Estimated by a model fitted to DFT

With surrogate HSE06, we obtain for Sb on Ge's site next to interstitial vanadium (V, which isn't a vacancy) in zinc-blende SiGe (F-43m) (an ordered alloy) a binding energy (positive if they attract) (Sb_Ge(+1) + vanadium_i(0) + e⁻ → Sb_Ge–vanadium_i(0)) of 0.35 eV.